Machine-learning estimates, not calculations

Compound & Theory & Remark & Work of separation [J/m2] \\
\hline
WSi2 (110) (molybdenum disilicide structure) covered by NiAl (110) & ML-predicted r2SCAN+rVV10 & this method has passed no lab check, and failed one on pairs that react & 3.42 \\
R-3c LaCuO3(10-14) on Pm-3n Nb3Au(100) & ML-predicted r2SCAN+rVV10 & - & 4.84 \\
trigonal SiO2 (10-11)/RbCl (100) junction & ML-predicted r2SCAN+rVV10 & - & 0.85 \\
ThTe (110)/HfGe2 (001) junction & ML-predicted r2SCAN+rVV10 & - & 1.88 \\
P63/mmc NiSb(10-11) on P63/mmc Ti2AlN(0001) & ML-predicted r2SCAN+rVV10 & - & 3.84 \\
HoS (100)/V3B2 (201) junction & ML-predicted r2SCAN+rVV10 & - & 2.26 \\
Pm-3n W(100) on P4/nmm PrOI(001) & ML-predicted r2SCAN+rVV10 & this method failed a lab check: work of separation & 0.56 \\
P4/mmm MnPt(001) on P-62m TaN(11-20) & ML-predicted r2SCAN+rVV10 & - & 3.45 \\
P-6m2 ZrTe(10-10) on Fm-3m Pb(100) & ML-predicted r2SCAN+rVV10 & - & 0.53 \\
Fm-3m ZrN(100) on P63/mmc Be(10-10) & ML-predicted r2SCAN+rVV10 & - & 2.14 \\
Pm-3m SrMg(100) on Fm-3m K2Pt(110) & ML-predicted r2SCAN+rVV10 & this method failed a lab check: work of separation & 1.32 \\
AgCd2GaS4 (010)/Sr4P2O (110) junction & ML-predicted r2SCAN+rVV10 & - & 0.93 \\